trigonal Al<sub>2</sub>Ni<sub>3</sub>Se<sub>6</sub> [P-3m1, trigonal] / ML-r2SCAN+rVV10 shifted to the HSE06 gap / lowest photon energy with direct absorption coefficient α<sub>dir</sub> ≥ 1 μm⁻¹: 2.09 eV